formula; space group; system; functional; remark; result
GaIn2Li14MnN8; Ama2; (010) slab, from the bulk band edges; ML-r²SCAN; -; ionization energy 2.95 eV
Al2NbZn; P4/mmm; -; ML-r2SCAN, quasi-harmonic to first order; -; mean linear thermal expansion at 300 K by r2SCAN 10.7 10⁻⁶/K
O-terminated diamond (110) with an Er5Si3 overlayer; -; -; ML-r²SCAN; -; interface energy -3.88 J/m²
Ca0.5Pb0.5Zr0.5Hf0.5O3–potassium niobate heterointerface, strained to BaGeO3 (001); -; -; an ML model of a dielectric-dependent hybrid with spin–orbit coupling; this method failed a lab check; electron barrier from the first layer into the second -2.50 eV
amorphous As14Ga13Ge9Se59S5; -; -; ML-r2SCAN+D3; a learned potential made the glass; predicted gap without tail states 1.68 eV
MgTe3Zn2; Imm2; -; ML-r²SCAN; -; electronic permittivity by r2SCAN 6.66
Ba8Cu4Sr; C2/m; -; ML-r²SCAN; -; bulk modulus 11.7 GPa
two-layer Pt2SbTe2; -; -; ML-r2SCAN+rVV10; this method failed a lab check; work of separation 0.559 J/m²
ordered In0.875Al0.125P; F-43m; P monovacancy (VP); ML-r2SCAN with HSE06 band edges; further charges may be stable; transition level above valence band (0/-1) 1.25 eV
Ni2Rh; P4/m; -; ML-r²SCAN; -; energy of formation 0.04 eV/atom
interface between titanium aluminide (101) and tin dioxide (100) (rutile structure); -; -; ML-r2SCAN+rVV10; this method failed a lab check; work of separation 4.05 J/m²
Cs2F5Ho; Pnma; (101) slab, from the bulk band edges; ML-r2SCAN+rVV10; 4f levels left out; ionization energy 7.32 eV
Cs5U2S4ICl8; Immm; Cs and U on each other's sites, charge: 0; ML-r2SCAN+rVV10; -; energy to exchange two nearby atoms 3.11 eV
amorphous SiO2/HfO2 with an oxide layer of 75% Ga and 25% B; -; -; ML-r²SCAN; "a learned potential made the glass; this method failed a lab check; the HfO2 is largely crystalline"; threshold shift 0.097 V
film of I-4 zinc indium selenide (100) on I-42d silver gallium telluride (101); -; -; ML-r2SCAN+rVV10 with HSE06 band edges; -; valence offset (film less substrate) -0.98 eV
amorphous silicon-sulfur (43 at.% Si and 57 at.% S); -; -; an ML model of a learned potential; -; density 1.79 g/cm³